ML-r2SCAN+rVV10 gives amorphous 57.4HfO₂–36.2SiO₂–6.4La₂O₃ (mol%) (remark: a learned potential made the glass) a Young's modulus (Y) of 104 GPa. ML-r2SCAN+rVV10 gives amorphous Si97B3 oxide (remark: a learned potential made the glass) a Young's modulus (Y) of 65 GPa. ML-r2SCAN+rVV10 predicts that amorphous Ni₆₆Si₂₉N₅ (mass density 2.225 g cm⁻³) (remark: a learned potential made the glass) has a Young's modulus (Y) of 151 GPa. ML-r2SCAN+rVV10 predicts that amorphous Si₀.₉₅P₀.₀₅O₁.₃₀₂N₀.₄₈₂ (remark: a learned potential made the glass) has a Young's modulus (Y) of 109 GPa. ML-r2SCAN predicts that amorphous Fe77B16Al7 (remark: a learned potential made the glass; the modulus is about 15% above a fully relaxed glass's) has a Young's modulus (Y) of 162 GPa. ML-r2SCAN+rVV10 gives amorphous 69SnO₂–26ZnO–5GeO₂ (mol%) (remark: a learned potential made the glass) a Young's modulus (Y) of 120 GPa. ML-r2SCAN+rVV10 gives amorphous Ge50Si41Ni9 oxide (remark: a learned potential made the glass) a Young's modulus (Y) of 54 GPa. ML-r2SCAN predicts that Co₆₅Si₂₁P₁₄ glass (remark: a learned potential made the glass; the modulus is about 15% above a fully relaxed glass's) has a Young's modulus (Y) of 184 GPa.